A fitted model's guesses for possibly hypothetical materials:

Within ML-HSE06+SOC, an In$_{0.875}$Al$_{0.125}$As$_{0.0625}$P$_{0.9375}$/GaAs$_{0.75}$Sb$_{0.25}$ heterostructure on InAs(001) (remark: this method failed a lab check) is found to have a conduction band offset ΔE$_{c}$ (positive if lower in the first layer) of -0.29 eV.
Within ML-HSE06+SOC, an In$_{0.125}$Ga$_{0.875}$As$_{0.625}$Sb$_{0.375}$/Zn$_{0.8125}$Mg$_{0.1875}$Se heterostructure on GaSb(001) (remark: this method failed a lab check) is found to have a conduction band offset ΔE$_{c}$ (positive if lower in the first layer) of 0.45 eV.
a Hg$_{0.5625}$Zn$_{0.3125}$Cd$_{0.125}$S$_{0.125}$Se$_{0.875}$/GaAs$_{0.5625}$Sb$_{0.4375}$ heterostructure on GaP$_{0.25}$Sb$_{0.75}$(110) was studied in ML-HSE06+SOC (remark: this method failed a lab check), where its conduction band offset ΔE$_{c}$ (positive if lower in the first layer) equals 0.65 eV.
an Al$_{0.6875}$Ga$_{0.3125}$As/AlAs$_{0.5625}$Sb$_{0.4375}$ heterostructure on GaAs(110) was studied in ML-HSE06+SOC (remark: this method failed a lab check), where its conduction band offset ΔE$_{c}$ (positive if lower in the first layer) equals -0.35 eV.